* BaCe₂NiAs₉Rh₁₂ (P3̄m1): ML-r2SCAN E_f -0.77 eV/atom
* In0.1875Ga0.8125Sb/InSb on InP(001): ML-HSE06+SOC (remark: this method failed a lab check) conduction band step from In₀.₁₈₇₅Ga₀.₈₁₂₅Sb to InSb -0.35 eV
* YSbLa (I4/mmm): ML-HSE06 predicted band gap 0.00 eV
* Zr3AgAs (Pm-3m), neutral As vacancy, As-rich: ML-r2SCAN formation energy 4.38 eV
* HgDyCsSe₃ (Cmcm): ML-r2SCAN isotopically pure average lattice thermal conductivity at 300 K (r2SCAN, BTE) 0.84 W/mK
* MgPo (F4̄3m): ML-r2SCAN r2SCAN high-frequency relative permittivity 6.18
* Ru(0001)–S-terminated Ti₂SC(0001) (211 MAX type) interface: ML-r2SCAN+rVV10 (remark: this method failed a lab check) work of interfacial separation per unit area 2.67 J/m²
* Ta₇Hf₉N₂₄ (P2): ML-r2SCAN (remark: without LO-TO splitting) highest optical phonon frequency at Γ 822 cm-1
* Na4MgSi2HgO8 (P-1): ML-r2SCAN E_f -2.30 eV/atom
* a-Se₀.₈₄Ba₀.₁₆: ML-r2SCAN+rVV10 (remark: a learned potential made the glass) energy of formation ΔE_f -0.36 eV/atom
* Zn7P10 (Fdd2), Si on P's site: ML-DD-RSH-CAM (remark: further charges may be stable) E(0/−1) - E_VBM 0.47 eV
* amorphous Hf89Al11 oxynitride with 11% N: ML-r2SCAN+rVV10 (remark: a learned potential made the glass) tensile modulus 158 GPa